* Cs2Ge2O5 [Ccc2]: ML-r²SCAN+rVV10 ΔH_f -1.95 eV per atom
* WB2(0001) [P6_3/mmc] deposited on Cu2WS4(001) [I-42m]: ML-r²SCAN+rVV10 with HSE06 band edges (remark: this method failed a lab check) Schottky barrier Φ_n 0.83 eV
* orthorhombic erbium manganite: ML-r2SCAN meta-GGA bulk elastic modulus 184 GPa
* CdFe4V2O12 [R3m]: ML-HSE06, on the structure from r²SCAN+U electronic dielectric constant 4.75